ML-r²SCAN+rVV10 gives amorphous Al58Mo42 oxynitride with 13% N (remark: a learned potential made the glass) a tensile modulus of 116 GPa.
ML-r²SCAN+rVV10 gives amorphous Ag45Sb36Se14Ge5 (remark: a learned potential made the glass) a tensile modulus of 40 GPa.
ML-r²SCAN+rVV10 predicts that amorphous Si0.88Zr0.12O1.5N0.33 (remark: a learned potential made the glass) has a tensile modulus of 93 GPa.
ML-r²SCAN+rVV10 predicts that amorphous Hf40Ti39Sr21 oxide (remark: a learned potential made the glass) has a tensile modulus of 107 GPa.